Machine-learning estimates for materials that may not exist (not first-principles results):

- Be₃Al₄Ga₂C₆ (space group P-1): ML-r²SCAN and PBEsol+U electronic dielectric constant 8.7